Values estimated by a neural network:

| Compound | Space group | Case | Functional | Remark | Result |
|---|---|---|---|---|---|
| amorphous S18Ge30Te52 | - | - | ML-r²SCAN+D3 | a learned potential made the glass | predicted gap without tail states 1.1 eV |
| Al2OsLa | Cmcm | - | ML-r²SCAN | - | formation energy -0.5 eV/atom |
| NbAu2(10-10) on a BiOI(001) substrate | - | - | ML-r²SCAN+rVV10 with HSE06 band edges | this method failed a lab check | electron barrier -0.6 eV |
| Na2Pb | Cmcm | - | ML-HSE | - | predicted band gap 0.0 eV |
| (0001)-oriented Al2K2As2O surface | P63/mmc | - | ML-r²SCAN+rVV10 | - | ionization potential 2.0 eV |
| amorphous Si–Zr–O–N (36.1 at.% Si, 1.9 at.% Zr, 34.1 at.% O and 27.9 at.% N) | - | - | ML-r²SCAN | a learned potential made the glass | static dielectric constant 6.5 |
| CaPtF6(01-12)/Ge(111) junction, fit 2 | - | - | ML-r²SCAN+rVV10 with HSE06 band edges | - | valence offset (film less substrate) -3.7 eV |
| CuAu(101)/CaO(001) | - | - | ML-r²SCAN+rVV10 with HSE06 band edges | - | electron barrier 3.2 eV |
| C2H7SrO8P | P21/c | - | ML-HSE | - | predicted band gap 6.8 eV |
| CaO2H2(0001)/Ag2SiO3(010) junction, fit 2 | - | - | ML-r²SCAN+rVV10 with HSE06 band edges | - | valence offset (film less substrate) -1.3 eV |
| Sr3Si2P4 | C2/c | neutral Si vacancy, Si-rich | ML-r²SCAN+rVV10 | - | formation energy 2.7 eV |
| Mo(110)/CaSnO3(001) | - | - | ML-r²SCAN+rVV10 | this method failed a lab check | work of separation 3.2 J/m² |